Estimates, from a fitted model

# ML-estimated hardness [HV]; ML-estimated average atomic volume [Å³]
Ga2GeO4.7Se0.3, 815, 12.48
Na$_{5}$H$_{6}$MnFe$_{2}$O$_{6}$, 241, 10.96
orthorhombic PB$_{3}$ (space group Imma), 2457, 10.07
Na2CdSiO4, 403, 13.35
hexagonal Y$_{0.98}$Ce$_{0.02}$ (space group P6$_{3}$/mmc), 44.2, 33.3
TaF2, 601, 12.96
Ti$_{2}$SnOs, 556, 16.57
GdMn$_{2}$Al$_{2}$, 514, 18.23
NaC10, 1696, 10.07
Au₂Sn₂Tb (space group I4/mmm), 215, 22.5
LaPt3.3Ge0.7, 485, 18.42
HfFe$_{3}$B$_{2}$, 1598, 10.51
K3BN2, 163, 19.65
La$_{2}$HoSbO$_{7}$, 896, 14.26
orthorhombic InAgGe$_{2}$Se$_{4}$S$_{2}$ (space group Fdd2), 207, 25.1
V5P3, 1056, 12.92
calcium monophosphide, 426, 24.3
orthorhombic DyV$_{0.2}$Ta$_{0.8}$B$_{4}$ (space group Pbam), 2238, 10.52
MgTeO4, 930, 10.98
Rb$_{0.9}$Cs$_{0.1}$, 15.0, 92.4
Eu$_{3}$Al, 79, 36.0
HfSn$_{1.5}$Pd$_{0.5}$, 358, 20.8
Cr0.68FeGeRu1.32, 757, 12.95
V$_{5}$B$_{5.5}$Ru$_{0.5}$, 2431, 9.26
Ba$_{3}$CuTa$_{2}$O$_{9}$, 1000, 13.65
Pd$_{3}$C$_{4}$, 941, 11.92
CdB$_{6}$, 2301, 9.01
W$_{5}$GeB$_{2}$, 1870, 12.70
IrHf$_{3}$, 612, 19.89
CaZnSi, 416, 21.3
RuSn, 637, 18.12
FeSbS$_{3}$, 170, 20.8